Formula	Symmetry	System	Functional	Remark	Result
hafnium magnesium nitride (Hf3MgN)	Cmcm	-	ML-r²SCAN	without LO-TO splitting	ω_max(Γ) 535 cm^-1
thallium tin vanadium bromide (TlSnVBr6)	P312	-	ML-r²SCAN+U+rVV10	-	effective mass of a hole (m*_h) 1.43 m_0
cesium zinc indium arsenide (CsZnIn2As3)	Cc	temperature: 300	ML-r²SCAN+rVV10	-	directionally averaged lattice thermal conductivity κ_l at 300 K for a monoisotopic composition (Peierls–Boltzmann equation, r2SCAN) 1.61 W/(m·K)
trigonal MgI2(0001)/cubic NbO(110) stack, coincidence cell 2	-	-	ML-r²SCAN+rVV10	this method failed a lab check	work of separation W_sep 0.52 J/m²
C16H17BrO4	P2_1	-	ML-r²SCAN+rVV10	-	ΔH_f -0.21 eV atom⁻¹
Pt(001) bonded to Zr-terminated orthorhombic perovskite-type CaZrO3(010)	-	-	ML-r²SCAN+rVV10 with HSE06 band edges	-	n-type barrier height 3.03 eV
InSe	P-6m2	(11-20) surface	ML-r²SCAN+rVV10	-	specific surface energy 0.70 J/m²
Ti-Fe-Zn compound TiFe40Zn7	Cm	(001) surface plane	ML-RPBE	-	E_ads of COOH (RPBE) -0.69 eV